Surrogate-model predictions

formula & theory & remark & result \\
\hline
hexagonal technetium (0001)/rhombohedral B$_{13}$C$_{2}$ (01$\bar{1}$5) & ML-estimated r²SCAN+rVV10 & - & work of interfacial separation 4.47 J m-2 \\
orthorhombic chromium tetraboride (001)/monoclinic molybdenum dioxide (10$\bar{1}$) & ML-estimated r²SCAN+rVV10 & - & work of interfacial separation 2.9 J m-2 \\
cubic barium selenide (100)/orthorhombic Si$_{2}$CN$_{4}$ (100) & ML-estimated r²SCAN+rVV10 & - & work of interfacial separation 0.76 J m-2 \\
Pm-3m NiAl(111) on Fm-3m PbS(100) & ML-estimated r²SCAN+rVV10 & this method failed a lab check: work of separation & work of interfacial separation 1.56 J m-2 \\
magnesium diboride (10$\bar{1}$1) (aluminium diboride type)/sodium (110) interface & ML-estimated r²SCAN+rVV10 & this method has passed no lab check, and failed one on pairs that react & work of separation (WoS) 1.07 J m-2 \\
cubic rubidium sulfide (110)/orthorhombic gadolinium orthogallate (001) & ML-estimated r²SCAN+rVV10 & - & work of interfacial separation 1 J m-2 \\
hexagonal niobium digermanide (10$\bar{1}$1)/rhombohedral sodium nitrate (10$\bar{1}$4) & ML-estimated r²SCAN+rVV10 & this method failed a lab check: work of separation & work of interfacial separation 0.64 J m-2 \\
P-6m2 LiPd(10-11) on P63mc GaN(10-10) & ML-estimated r²SCAN+rVV10 & this method failed a lab check: work of separation & work of interfacial separation 1.98 J m-2 \\